hafnium zirconate (I41md) | ML-DFT-HSE06 | electronic permittivity 4.23
Al3Ir on amorphous SiO2 | ML-DFT-r2SCAN (remark: a learned potential made the glass; this method failed a lab check) | effective work function 3.91 eV
OsO2 on CdS(10-10) | ML-DFT-r2SCAN | interface energy 0.24 J/m²
CoFe3S4 (I-42m) | ML-r²SCAN+rVV10 | predicted band gap 0.30 eV
AuIn2(111) contact to monolayer SnO | ML-r²SCAN+rVV10 with HSE06 band edges (remark: this method failed a lab check) | electron barrier 1.69 eV
ScFe3N4 (Cm), nitrogen vacancy (VN) | ML-DD-RSH-CAM (remark: further charges may be stable) | transition level above valence band (0/-1) 2.24 eV
CrP2 contact on 4H-SiC(0001) | ML-r²SCAN with HSE06 band edges (remark: this method failed a lab check) | electron barrier 0.84 eV
Ba2Zr5N8 (Cm), O on N's site | ML-DFT-HSE06 (remark: further charges may be stable) | transition level above valence band (+1/0) 1.94 eV